Formula & Symmetry & System & Theory & Remark & Result \\
\hline
Ag2ScRuO5 & P2/c & - & ML-r2SCAN meta-GGA & - & E$_{f}$ -1.54 eV/atom \\
(10-14)-oriented NiGeF$_{6}$ surface & R-3 & - & ML-r2SCAN meta-GGA & - & surface formation energy 0.68 J/m^2 \\
Zr$_{2}$PdIn & P4/mmm & - & ML-r2SCAN meta-GGA & - & modulus of elasticity in shear 38.9 GPa \\
PbHfO$_{3}$/Pb$_{0.5}$Ba$_{0.5}$TiO$_{3}$ heterostructure, (001) orientation, at the in-plane lattice constant of Ba$_{0.5}$Pb$_{0.5}$SnO$_{3}$ & - & - & an ML model of a dielectric-dependent hybrid with spin–orbit coupling & this method failed a lab check & CBM of Ba$_{0.5}$Pb$_{0.5}$TiO$_{3}$ relative to PbHfO$_{3}$ -0.88 eV \\
a-Se-Sb-S-Si (11 at.% Sb, 7 at.% S and 4 at.% Si, balance Se) & - & - & ML-HSE06 hybrid DFT & a learned potential made the glass & predicted bandgap without tail states 1.91 eV \\
PbTiO$_{3}$/La$_{0.5}$Bi$_{0.5}$Al$_{0.25}$Sc$_{0.75}$O$_{3}$ heterostructure, (001) orientation, at the in-plane lattice constant of SrTiO$_{3}$ & - & - & an ML model of a dielectric-dependent hybrid with spin–orbit coupling & this method failed a lab check & CBM of La$_{0.5}$Bi$_{0.5}$Al$_{0.25}$Sc$_{0.75}$O$_{3}$ relative to PbTiO$_{3}$ 1.01 eV \\
Cu3ScSe4 & R-3m & (01-18) surface & ML-r2SCAN meta-GGA & - & electron work function 5.41 eV \\
Mg2SiSe4 & Pnma & - & ML-HSEsol & - & high-frequency dielectric constant 5.54 \\
NaLa$_{12}$AlTe$_{21}$ & P3 & - & ML-r2SCAN+rVV10 & - & predicted bandgap 0.50 eV \\
TiTe$_{2}$/ML BiOCl & - & - & ML-r2SCAN+rVV10 & - & unrelaxed work of adhesion 0.22 J/m^2 \\
amorphous Co66Al28Na6 oxide & - & - & ML-r2SCAN+rVV10 & a learned potential made the glass & formation energy -2.14 eV/atom \\
amorphous Si39Al34Ge27 oxide & - & - & ML-r2SCAN+rVV10 & a learned potential made the glass & mass density 2.90 g/cc \\
NiSb$_{2}$ on an AlGaAs$_{2}$(110) substrate & - & - & ML-r2SCAN with HSE06 band edges & this method failed a lab check & electron barrier height 1.04 eV \\
LaY2Ga4 & I4/mmm & Y and La on each other's sites, charge: 0 & ML-r2SCAN meta-GGA & - & formation energy of a close antisite pair 0.16 eV \\
(1 0 0)-oriented BeMg$_{2}$SeS$_{2}$ surface & Cmc2$_{1}$ & from the bulk band edges & ML-r2SCAN+rVV10 & - & ionisation energy 6.55 eV \\
Zr$_{2}$InTe & Pmmm & - & ML-r2SCAN meta-GGA & - & predicted bandgap 0.00 eV \\